Rough figures, taken from calculations and perturbed at random

## o-HfO2 [Pca21], Mg replacing a Hf atom next to Ta at a Hf site
approximate HSE06 results
complex binding energy, Mg_Hf(-2) + Ta_Hf(0) → Mg_Hf–Ta_Hf(-2): 0.08 eV

## crystalline InGaZnO4, with Ga and Zn ordered in rows, first-neighbour pair formed by one H atom in an interstitial position and an empty O lattice site
approximate HSE06 results
remark: v_O–H_i(+3) may not be converged
binding energy for v_O(+2) + H_i(+1) → v_O–H_i(+3): -0.56 eV

## HfZrO4 [Pc], La on the Zr sublattice directly beside a vacant O site, an ordered alloy
approximate HSE06 results
position of the +1/0 level above the VBM: 3.46 eV

## α-Al2O3 [R-3c], C on Al's site next to C on O's site
approximate HSE06 results
remark: C_Al–C_O(+5) may not be converged; the host may rearrange around C_Al–C_O(+5); C_O(+4) may not be converged; a level of C_Al–C_O may be missing
fixed-charge binding energy (q = +5): 2.82 eV

## beta-Ga2O3 [C2/m], substitutional Ca on the Ga sublattice next to Cl replacing an O atom
approximate HSE06 results
reaction energy gain for Ca_Ga(0) + Cl_O(+1) → Ca_Ga–Cl_O(+1): 0.08 eV

## diamond, 1NN complex of substitutional Mg on the C site with the N_C substitutional defect
approximate HSE06 results
+1/0 level relative to the VBM: 0.99 eV

## SiC [F-43m], interstitial Li atom, q = +1, 3C
approximate HSE06 results
hopping barrier for long-range diffusion (in all three dimensions): 2.03 eV

## bixbyite In2O3, nearest-neighbour pair of a single O vacancy and an empty O lattice site
approximate HSE06 results
binding energy (attraction positive) for v_O(+1) + v_O(+1) → v_O–v_O(+2): 0.99 eV

## rutile (TiO2), first-neighbour pair formed by the H interstitial and the Ti monovacancy
approximate HSE06 results
remark: sensitive to the host's soft mode
binding energy when E_F lies at mid-gap: 0.73 eV

## tetragonal SrTiO3, empty O lattice site and Nb occupying one Ti site on neighbouring sites
approximate HSE06 results
remark: sensitive to the host's soft mode; the perfect host can distort, which the reference lacks
binding energy with pair and constituents neutral: -0.67 eV

## bixbyite Y2O3, Ge_Y-Zr_Y pair
approximate HSE06 results
binding energy of the +2 complex: -0.39 eV

## bixbyite Sc2O3, Mg-on-Sc substitution directly beside the Al-on-Sc substitution
approximate HSE06 results
neutral complex dissociation energy: -0.06 eV

## α-quartz SiO2, nearest-neighbor pair of interstitial fluorine and zirconium at a silicon site
approximate HSE06 results
remark: Zr_Si–F_i can rearrange into a lower defect; F_i can rearrange into a lower defect
association energy for Zr_Si(0) + F_i(-1) → Zr_Si–F_i(-1): 0.71 eV

## zinc-blende ZnS [F-43m], complex of Cl in place of one S atom and a V_S vacancy
approximate HSE06 results
complex binding energy for total charge +3: -1 eV

## beta-Si3N4 [P63/m], V_Si-O_i complex
approximate HSE06 results
remark: v_Si–O_i(0) can rearrange into a lower defect; v_Si–O_i can rearrange into a lower defect; v_Si can rearrange into a lower defect
charge-neutral pair binding energy: 3.16 eV

## zinc-blende SiGe, nearest-neighbour pair of the C_Si substitutional defect and the Sn_Ge substitutional defect, an ordered alloy
approximate HSE06 results
remark: C_Si–Sn_Ge(0) can rearrange into a lower defect; C_Si(0) can rearrange into a lower defect; Sn_Ge(0) can rearrange into a lower defect
binding energy of the neutral pair: 0.93 eV